ML-r²SCAN+D3 predicts that glassy Ge10As48Te20S22 (remark: a learned potential made the glass) has a formation energy per atom of 0.0 eV atom⁻¹.
ML-r2SCAN meta-GGA gives glassy 49MgO·41SiO2·10TiO2 (remark: a learned potential made the glass) a formation energy per atom of -3.0 eV atom⁻¹.